Machine-learning estimates, not calculations

At the estimated r²SCAN+rVV10 level, zinc tin antimonide (100) [I-42d] covered by zirconium nitride (100) [Fm-3m] (remark: this method failed a lab check: work of separation) shows an interfacial work of separation of 0.95 J m⁻².

At the estimated r²SCAN+rVV10 level, calcium hexafluoroplatinate (01-12) [R-3] covered by TaNi3(100) [Pmmn] (remark: this method failed a lab check: work of separation) shows an interfacial work of separation of 1.78 J m⁻².

At the estimated r²SCAN+rVV10 level, germanium nitride (10-10) [P31c] covered by PtCoO2(01-12) [R-3m] (remark: this method failed a lab check: work of separation) shows an interfacial work of separation of 1.34 J m⁻².

At the estimated r²SCAN+rVV10 level, lanthanum copper oxysulfide (101) [P4/nmm] covered by CaIn2P2(10-12) [P6_3/mmc] shows an interfacial work of separation of 1.53 J m⁻².

At the estimated r²SCAN+rVV10 level, Fm-3m LaSe(100) on P4/mmm MnPt(001) shows an interfacial work of separation of 2.12 J m⁻².

At the estimated r²SCAN+rVV10 level, zinc selenide (110) [F-43m] covered by silver oxide (110) [Pn-3m] shows an interfacial work of separation of 1.13 J m⁻².

At the estimated r²SCAN+rVV10 level, P4/mcc NbTe4(111) on Pnma BaCu2Se2(001) (remark: this method failed a lab check: work of separation) shows an interfacial work of separation of 0.72 J m⁻².

At the estimated r²SCAN+rVV10 level, bismuth oxyselenide (112) [I4/mmm] covered by manganese dioxide (100) [P4_2/mnm] shows an interfacial work of separation of 0.75 J m⁻².